Output of a DFT surrogate for known or invented materials (not simulated directly)

With ML-r2SCAN + SOC, we obtain for Rb3NaAg2P2 in Pm a VB spin splitting of 0.18 meV.

Calculations on Ag2CdSnS4 in I-42m with ML-r²SCAN yield an effective mass of the electron polaron of 0.126 m_e.